# Learned estimates of DFT results for known or invented materials (not simulated directly)

Sb(0001)/ML SnSe₂ contact by ML-r2SCAN+rVV10 with HSE06 band edges (remark: this method failed a lab check) -> ΦBn 0.13 eV
As(01-12)/ML GeS contact by ML-r2SCAN+rVV10 with HSE06 band edges (remark: this method failed a lab check) -> ΦBn 1.30 eV
TiSe₂/ML Bi₂Se₃ contact by ML-r2SCAN+rVV10 with HSE06 band edges (remark: this method failed a lab check) -> ΦBn 0.00 eV
AuIn₂(111)/ML BiOBr contact by ML-r2SCAN+rVV10 with HSE06 band edges (remark: this method failed a lab check) -> ΦBn -0.41 eV
Ti₃C₂Cl₂/ML PtS₂ contact by ML-r2SCAN+rVV10 with HSE06 band edges (remark: this method failed a lab check) -> ΦBn 0.45 eV
Cu(100)/ML PdSe₂ contact by ML-r2SCAN+rVV10 with HSE06 band edges (remark: this method failed a lab check) -> ΦBn 0.89 eV
monolayer TiS3 on VS2 by ML-r2SCAN+rVV10 with HSE06 band edges (remark: this method failed a lab check) -> ΦBn 0.80 eV
monolayer GaSe on RhTe2 by ML-r2SCAN+rVV10 with HSE06 band edges (remark: this method failed a lab check) -> ΦBn 1.46 eV
TaN(100)/ML GaS contact by ML-r2SCAN+rVV10 with HSE06 band edges (remark: this method failed a lab check) -> ΦBn 0.68 eV
monolayer SnSe on NiSi2(110) by ML-r2SCAN+rVV10 with HSE06 band edges (remark: this method failed a lab check) -> ΦBn 0.92 eV
monolayer WSSe (S side down) on Ag(110) by ML-r2SCAN+rVV10 with HSE06 band edges (remark: this method failed a lab check) -> ΦBn 0.29 eV
Ru(10-11)/ML GeS contact by ML-r2SCAN+rVV10 with HSE06 band edges (remark: this method failed a lab check) -> ΦBn 0.79 eV
AuIn₂(111)/ML SnO contact by ML-r2SCAN+rVV10 with HSE06 band edges (remark: this method failed a lab check) -> ΦBn 1.69 eV
monolayer MoS2 on VN(100) by ML-r2SCAN+rVV10 with HSE06 band edges (remark: this method failed a lab check) -> ΦBn 0.22 eV
Ir(100)/ML WSSe (S side down) contact by ML-r2SCAN+rVV10 with HSE06 band edges (remark: this method failed a lab check) -> ΦBn 0.80 eV
Cu(111)/ML SnO contact by ML-r2SCAN+rVV10 with HSE06 band edges (remark: this method failed a lab check) -> ΦBn 1.47 eV